formula	space group	system	method	remark	result
FeAu3P3	#14	-	ML-r²SCAN+rVV10	-	estimated bandgap energy 0.0 eV
Tb4Mn3Cu	#6	neutral point defect Va_{Cu}, Cu-rich	ML-r2SCAN	-	formation enthalpy 1.0 eV
RbRa2LiNp2Cu4S8	#51	Np and Li on each other's sites, charge: 0	ML-r²SCAN+rVV10	-	antisite pair formation energy (nearby sites) 1.5 eV
La4Os6O23F	#2	-	ML-HSE06	-	estimated bandgap energy 0.6 eV
Hf2TiO6	#29	neutral point defect Va_{O}, O-rich	ML-r2SCAN	-	formation enthalpy 6.1 eV
Fe9Ni7	#221	-	ML-r²SCAN, quasi-harmonic to first order	-	r2SCAN-calculated average linear thermal expansivity at T = 300 K 11 10⁻⁶/K
GeNbTe6	#2	(01-1) surface plane	ML-RPBE	-	ΔE_ads(CO) at the RPBE level -0.1 eV
tetragonal Sn(100)/trirutile ZnSb2O6(100) interface	-	-	ML-r²SCAN+rVV10 with HSE06 band edges	this method failed a lab check	electron barrier height -0.3 eV